According to ML-HSE06, rhombohedral Na3NiCr3S8 (space group R-3m) has a predicted band gap of 0.04 eV. According to ML-GW (G0W0 from r2SCAN), WSb2O6 (space group Pba2) has a predicted band gap of 3.40 eV. At the ML-HSE06 level, hexagonal Ba2Au2BiGa (space group P6/mmm) shows a predicted band gap of 0.00 eV. According to ML-HSE06, tetragonal Zn2CaH2O2 (space group I4/mmm) has a predicted band gap of 3.16 eV. According to ML-HSE06, triclinic Ni2In3V(PO4)6 (space group P1) has a predicted band gap of 2.88 eV. At the ML-HSE06 level, monoclinic SnTeS (space group P21/m) shows a predicted band gap of 0.06 eV. At the ML-GW (G0W0 from r2SCAN) level, trigonal SrNiCoF6 (space group P-31c) shows a predicted band gap of 5.69 eV. At the ML-HSE06 level, MgGaScO2Se2 (space group P3) shows a predicted band gap of 2.68 eV. At the ML-HSE06 level, monoclinic Ag4V2I9 (space group C2/c) shows a predicted band gap of 0.00 eV. According to ML-GW (G0W0 from r2SCAN), Li5In2VTe8 (space group P-42m) has a predicted band gap of 1.69 eV. At the ML-HSE06 level, monoclinic Ba2V3F10 (space group C2/m) shows a predicted band gap of 3.75 eV. According to ML-HSE06, monoclinic InTcH2Cl8 (space group C2/m) has a predicted band gap of 1.41 eV. At the ML-HSE06 level, monoclinic CH3O3PSn (space group P21/c) shows a predicted band gap of 5.00 eV. At the ML-HSE06 level, Ag3Mg2SbO6 (space group P3112) shows a predicted band gap of 2.30 eV. According to ML-HSE06, cubic KNaSn2O3 (space group P213) has a predicted band gap of 1.97 eV. According to ML-G0W0 with spin-orbit coupling, monoclinic CdHgAlAsSe2 (space group P2) has a predicted band gap of 1.47 eV.